# Predictions of a model fitted to DFT for real and hypothetical materials

ML-r2SCAN+rVV10 predicts that C27H18Br2 [#156] (remark: without LO-TO splitting) has an ω_max(Γ) of 3274 1/cm. ML-r2SCAN+rVV10 gives the Ca-Ti-Pd-Bi compound CaTiPd2Bi2 [#152] (remark: without LO-TO splitting) an ω_max(Γ) of 214 1/cm. ML-DFT-r2SCAN predicts that calcium copper oxide (Ca3Cu2O5) [#71] (remark: without LO-TO splitting) has an ω_max(Γ) of 615 1/cm. ML-r2SCAN+rVV10 predicts that cesium mercury telluride (Cs2HgTe) [#225] (remark: without LO-TO splitting) has an ω_max(Γ) of 109 1/cm.